Estimates, from a fitted model

# room-temperature ML-estimated microhardness for Ti2TeC
value = '7.9 GPa'

# room-temperature ML-estimated microhardness for AgSmSrS3
value = '2.81 GPa'

# room-temperature ML-estimated microhardness for Ta0.84W0.16C
value = '11.9 GPa'